{"formula": "orthorhombic HfCrMoPb", "sg": "Cmmm, No. 65", "case": "(100) surface", "xc": "an ML model of the study of adsorption in HSE06+D4 (starting from r²SCAN's structures)", "adsorption energy of H by HSE06+D4 [eV]": -0.9}
{"formula": "amorphous Sb14S64Te22", "xc": "an ML model of a learned potential", "density [g/cm³]": 3.8}
{"formula": "amorphous Ga₅₈S₄₂ (at.%)", "xc": "ML-r²SCAN+D3", "remark": "a learned potential made the glass", "formation energy [eV/atom]": -0.6}
{"formula": "ScFeO3", "sg": "Pnma", "case": "(121) surface", "xc": "ML-r²SCAN+U", "ionization potential [eV]": 6.3}
{"formula": "cubic Ho₃SnC", "sg": "Pm3̄m, No. 221", "case": "(210) surface", "xc": "ML-r2SCAN", "work function [eV]": 3.2}
{"formula": "K on Ga2AsP(001)", "xc": "ML-r2SCAN", "interface energy [J/m²]": -0.1}
{"formula": "amorphous Hf90Al10 oxynitride with 37% N", "xc": "ML-r2SCAN", "remark": "a learned potential made the glass", "static dielectric constant": 22}
{"formula": "orthorhombic KRbMoBr₃Cl₂", "sg": "Pbcn, No. 60", "xc": "ML-r²SCAN+U+rVV10", "remark": "without LO-TO splitting", "highest zone-center phonon [cm-1]": 300}
{"formula": "hexagonal TcMnOs₆", "sg": "P6̄m2, No. 187", "case": "(101̄1) surface", "xc": "ML-PBEsol", "work function [eV]": 4.9}
{"formula": "Fm3̄m HfO₂(110)/Pnma Ba₃GeO(010) interface", "xc": "ML-r²SCAN+rVV10 with HSE06 band edges", "valence offset (film less substrate) [eV]": -4.3}
{"formula": "amorphous Ti44Hf41Ge15 oxide", "xc": "ML-r²SCAN+rVV10", "remark": "a learned potential made the glass", "density [g/cm³]": 6.3}
{"formula": "tetragonal ordered Hf₁.₅Ti₀.₅Zn", "sg": "P4/mmm, No. 123", "case": "(001) surface", "xc": "ML-r2SCAN", "work function [eV]": 4.0}